# Output of a DFT surrogate for materials that may not exist (not simulated directly)

When the β-(Al0.75Ga0.25)2O3/β-(Al0.75In0.25)2O3 heterojunction (substrate: β-Al0.5In0.5GaO3(010)) is calculated with an ML model of a dielectric-dependent hybrid + SOC (remark: this method failed a lab check), the barrier height for electrons going from β-Al1.5Ga0.5O3 to β-Al1.5In0.5O3 is -0.5 eV.
We ran an ML model of a dielectric-dependent hybrid + SOC on the La0.5Bi0.5InO3/BaSn0.5Ge0.5O3 heterojunction (substrate: BaSn0.5Ge0.5O3(001)) (remark: this method failed a lab check) and found that its barrier height for electrons going from La0.5Bi0.5InO3 to BaSn0.5Ge0.5O3 is -3.0 eV.
When the Na0.5Ag0.5TaO3/PbSn0.25Ti0.75O3 heterojunction (substrate: SrTiO3(001)) is calculated with an ML model of a dielectric-dependent hybrid + SOC (remark: this method failed a lab check), the barrier height for electrons going from Na0.5Ag0.5TaO3 to PbSn0.25Ti0.75O3 is -0.4 eV.
We ran an ML model of a dielectric-dependent hybrid + SOC on the CaHfO3/K0.5Na0.5Ta0.25Nb0.75O3 heterojunction (substrate: SmScO3(001)) (remark: this method failed a lab check) and found that its barrier height for electrons going from CaHfO3 to K0.5Na0.5Ta0.25Nb0.75O3 is -3.2 eV.
When the KTaO3/LaAl0.25Ga0.75O3 heterojunction (substrate: LaAl0.5Sc0.5O3(001)) is calculated with an ML model of a dielectric-dependent hybrid + SOC (remark: this method failed a lab check), the barrier height for electrons going from KTaO3 to LaAl0.25Ga0.75O3 is 2.1 eV.
When the Ca0.5Pb0.5Zr0.5Sn0.5O3/SrHfO3 heterojunction (substrate: YInO3(001)) is calculated with an ML model of a dielectric-dependent hybrid + SOC (remark: this method failed a lab check), the barrier height for electrons going from Ca0.5Pb0.5Zr0.5Sn0.5O3 to SrHfO3 is 0.7 eV.
We ran an ML model of a dielectric-dependent hybrid + SOC on the β-(In0.125Ga0.875)2O3/β-(Al0.375Ga0.625)2O3 heterojunction (substrate: β-In0.25Ga1.75O3(010)) (remark: this method failed a lab check) and found that its barrier height for electrons going from β-In0.25Ga1.75O3 to β-Al0.75Ga1.25O3 is 0.9 eV.
When the La0.5Bi0.5ScO3/K0.5Na0.5SbO3 heterojunction (substrate: KNbO3(001)) is calculated with an ML model of a dielectric-dependent hybrid + SOC (remark: this method failed a lab check), the barrier height for electrons going from La0.5Bi0.5ScO3 to K0.5Na0.5SbO3 is -3.1 eV.